Estimates, from a fitted model

# ML-estimated θ_D [K]; ML-estimated bulk modulus [GPa]
FeK5O22W6: 279 59
Nb7Fe3Li8: 320 80
ZrAlSe2: 337 80
RbIr2: 163 110
SmCdCu4: 281 100
Pr2Al19Co5.88Fe0.12: 497 110
Ni0.55Fe0.46Se: 250 64
Ba2ErMoRh6: 204 110